Machine-learning estimates, not calculations

According to surrogate r2SCAN+rVV10, a film of NaScO2(0001) on ZnO(0001)A has a work of separation W_sep of 1.5 J/m2.

According to surrogate r2SCAN+rVV10, a film of V3Sb(100) on PaAs2(001) has a work of separation W_sep of 2.4 J/m2.

At the surrogate r2SCAN+rVV10 level, a film of HoTl(100) on Ar(111) (remark: this method failed a lab check: work of separation) shows a work of separation W_sep of 0.2 J/m2.

According to surrogate r2SCAN+rVV10, Pmn21 Ag3PS4(100) on P-3m1 Ge2As2Te5(0001) has a work of separation W_sep of 0.4 J/m2.